* CeZnSbN [P4/nmm, #129]: ML-r2SCAN isochoric specific heat at 298 K 0.27 J/(g K)
* Ca(NH2)2 [P21/c]: ML-r2SCAN isochoric specific heat at 298 K 1.4 J/(g K)
* Tm2Si2Se2O5 [P-1, #2]: ML-r2SCAN isochoric specific heat at 298 K 0.33 J/(g K)
* LaScV2O8 [I-4m2, #119]: ML-r2SCAN isochoric specific heat at 298 K 0.55 J/(g K)
* Al2Ge4O10(O2) [P-1, #2]: ML-r2SCAN+rVV10 isochoric specific heat at 298 K 0.57 J/(g K)
* GaSiS [R-3m, #166]: ML-r2SCAN+rVV10 isochoric specific heat at 298 K 0.50 J/(g K)
* V4F19 [I4/m, #87]: ML-r2SCAN+rVV10 isochoric specific heat at 298 K 0.79 J/(g K)
* CaZn2W3O12 [Pnnn, #48]: ML-r2SCAN isochoric specific heat at 298 K 0.37 J/(g K)
* SrYCuSe2S [Cmcm, #63]: ML-r2SCAN isochoric specific heat at 298 K 0.33 J/(g K)
* CsPbIO6 [P6_322, #182]: ML-r2SCAN isochoric specific heat at 298 K 0.30 J/(g K)
* BaIn5Sn2Te5 [Pmm2, #25]: ML-r2SCAN isochoric specific heat at 298 K 0.20 J/(g K)
* CaPa2MoO8 [Cmmm, #65]: ML-r2SCAN isochoric specific heat at 298 K 0.33 J/(g K)
* Mn2SnO4 [Pbam, #55]: ML-r2SCAN+U isochoric specific heat at 298 K 0.48 J/(g K)
* LaCrIrO6 [P-31c, #163]: ML-r2SCAN+U isochoric specific heat at 298 K 0.35 J/(g K)
* CaSn7I8BrCl7 [R-3c, #167]: ML-r2SCAN+rVV10 isochoric specific heat at 298 K 0.26 J/(g K)
* BaCo3 [Pm-3m, #221]: ML-r2SCAN isochoric specific heat at 298 K 0.31 J/(g K)
* Pr3Si2Se8I [C2/c, #15]: ML-r2SCAN isochoric specific heat at 298 K 0.26 J/(g K)
* Mg3Al7Si4O22 [Amm2]: ML-r2SCAN isochoric specific heat at 298 K 0.79 J/(g K)
* Ag3AuO2 [R-3m, #166]: ML-r2SCAN isochoric specific heat at 298 K 0.23 J/(g K)
* BeAs2 [P4_12_12, #92]: ML-r2SCAN isochoric specific heat at 298 K 0.39 J/(g K)
* Sr2MnAlO5 [Ima2]: ML-r2SCAN+U isochoric specific heat at 298 K 0.52 J/(g K)
* Tl3In3F16 [I4/mmm, #139]: ML-r2SCAN isochoric specific heat at 298 K 0.38 J/(g K)
* CrZr2As6 [C2/m, #12]: ML-r2SCAN+rVV10 isochoric specific heat at 298 K 0.31 J/(g K)
* GaFe3Co4S8O4 [R-3, #148]: ML-r2SCAN+rVV10 isochoric specific heat at 298 K 0.52 J/(g K)
* Sc2U2SnS7 [P-1, #2]: ML-r2SCAN+rVV10 isochoric specific heat at 298 K 0.31 J/(g K)
* HfOSe [C2/m, #12]: ML-r2SCAN+rVV10 isochoric specific heat at 298 K 0.24 J/(g K)
* Ca7InAg14Se17 [Cmm2, #35]: ML-r2SCAN isochoric specific heat at 298 K 0.29 J/(g K)
* ordered Sr0.4Ca0.6WF6 [R-3, #148]: ML-r2SCAN+U isochoric specific heat at 298 K 0.47 J/(g K)
* Zn2NiSiS4 [Cmmm, #65]: ML-r2SCAN isochoric specific heat at 298 K 0.51 J/(g K)
* Sr2ZnPAs [P2_1/m, #11]: ML-r2SCAN+rVV10 isochoric specific heat at 298 K 0.34 J/(g K)
* Y3VFe2SiSn2 [I-4m2]: ML-r2SCAN isochoric specific heat at 298 K 0.30 J/(g K)
* Sr2BiInS5 [Cmc21]: ML-r2SCAN+rVV10 isochoric specific heat at 298 K 0.32 J/(g K)